Neural-network predictions for materials that may not exist.

When non-crystalline ZrO$_2$-GeO$_2$ (molar ratio 89:11) is calculated with ML-r²SCAN with HSE06's shift (remark: a learned potential made the glass; this method failed a lab check), the estimated Tauc gap is 5.09 eV.
We ran ML-r²SCAN with HSE06's shift on non-crystalline Si$_{0.51}$La$_{0.49}$O$_{0.75}$N$_{0.67}$ (remark: a learned potential made the glass; this method failed a lab check) and found that its estimated Tauc gap is 3.91 eV.